Every entry in this file is a machine-learned estimate of what the listed functional would return, not a calculated or measured result. Some random noise has been added.

For the Co interstitial located at the Si(110)/Ti boundary (remark: an idealized interface), the energy of segregation (dopant at the optimal interface site minus dopant in the semiconductor) expected from surrogate r2SCAN is about -2.59 eV.
If surrogate r2SCAN is used for one C atom in an interstitial position at the plane of contact between Zr3Au and Si(110) (remark: an idealized interface), the resulting best-site segregation energy (interface minus semiconductor interior) is about -2.8 eV.
Surrogate r2SCAN predicts the solute segregation energy (energy with the dopant at its preferred interface site less that with it in the semiconductor) for interstitial Li where Y5Ge3 meets Si(111) (remark: an idealized interface) to be -0.44 eV.
We consider the Hf_i defect at the interface that Si(001) forms with amorphous Nb2O5 (remark: an idealized interface; a learned potential made the glass), for which the surrogate r2SCAN segregation energy (final minus initial energy as the dopant leaves the semiconductor interior for the best interface site) is -3.82 eV.
Surrogate r2SCAN | Ga at a site normally held by Si at the interface of Nb3In on Si(111) (remark: an idealized interface) | dopant segregation energy | -1.0 eV
If surrogate r2SCAN is used for Al on a host lattice site at the interface between NiSi and Ge(111) (remark: an idealized interface), the resulting interface segregation energy (referenced to the dopant inside the semiconductor, negative if the best interface site attracts it) is about -0.67 eV.
For one N atom in an interstitial position at the interface of Si(001) with an overlayer of LaGe (remark: an idealized interface), the segregation energy (dopant energy at the best interface site minus that inside the semiconductor) at the surrogate r2SCAN level of theory is -2.3 eV.
The surrogate r2SCAN functional places the interface segregation energy for an extra Fe atom between lattice sites at the Si(001) face beneath a layer of Cu (fcc) (remark: an idealized interface) at -2.0 eV.
For the segregation energy (minimum dopant energy over interface sites minus its energy within the semiconductor) for interstitial Zr where ErSb (rock salt) meets Si(110) (remark: an idealized interface), the surrogate r2SCAN value is -2.6 eV.
Surrogate r2SCAN segregation energy (energy change on moving the dopant from inside the semiconductor to its most stable interface site) for the ScPd2Ga (relaxed from COD 1523491)/Si(001) heterointerface hosting one N atom in an interstitial position (remark: an idealized interface): about -1.4 eV.
For substitutional S on the Si site at the buried interface of NiSb-covered Si(001) (remark: an idealized interface), the interfacial segregation energy at the surrogate r2SCAN level of theory is -1.97 eV.
Checked the surrogate r2SCAN interfacial segregation energy for an extra Mo atom between lattice sites placed at the Y3Ge5 (AlB2 type with ordered vacancies)-on-Si(111) interface (remark: an idealized interface) and got -0.26 eV.
For an extra Na atom between lattice sites at an interface site in the LaSi2/Ge(001) stack (remark: an idealized interface), the segregation energy per dopant atom at the surrogate r2SCAN level of theory is -1.9 eV.
The predicted interface segregation energy (referenced to the dopant inside the semiconductor, negative if the best interface site attracts it) for an interface between Nb2Se (relaxed from COD 2106860) and Si(001) containing substitutional Be (remark: an idealized interface), using surrogate r2SCAN, is -1.75 eV.
Density functional theory with surrogate r2SCAN puts the interface segregation energy for Te occupying one Si site at the plane of contact between Sb (arsenic type) and Si(110) (remark: an idealized interface) at about -1.41 eV.
With surrogate r2SCAN, the interfacial segregation energy (energy at the preferred interface site, taking the semiconductor interior as zero) for Be on the Ge sublattice sitting between the ZrSi film and the Ge(110) surface (remark: an idealized interface) is -0.8 eV.
For reference, the surrogate r2SCAN minimum segregation energy (interface minus semiconductor interior, at the most favourable site) for interstitial Ta at the interface that SiGe(001) forms with Hf5Ge3 (remark: an idealized interface) is about -2.3 eV.
